Machine-learning estimates for possibly hypothetical materials

[an ML model of a learned potential] amorphous Si₁₆Ta₁₃.₈Al₁.₆O₆₈.₇: dens. = 4.27 g/cm³